These calculated values have been blurred a little, so none is exact

approximate HSE06 run on β-silicon nitride [P63/m], carbon substitutional on silicon adjacent to a carbon substitutional on nitrogen finished: trap level E_t − E_v (2+/+) = -0.03 eV